Estimates, from a fitted model

For each compound: ML-estimated static dielectric constant ε(0); ML-estimated Debye temperature Θ_D [K]; ML-estimated thermal conductivity [W/(m K)]; ML-estimated enthalpy of formation [eV/atom]
Mg0.9Cd0.1P2O6 is 5.7 576 3.7 -2.67
Mn0.6Ge0.4S is 19.6 296 1.8 -0.72
Tl2Pb4SeCl16 is 14.9 136 0.39 -0.97
Ti0.25Zr0.25Hf0.25Sn0.2Ge0.05O2 is 26.8 485 2.6 -3.16
Y2MnCuO6 is 16.6 475 2.7 -2.76
CaPtSnO5 is 11.2 385 5.5 -1.87
LuSnO3 is 14.9 337 3.6 -2.80
Ba3MnRu2O9 is 30.0 348 1.7 -2.26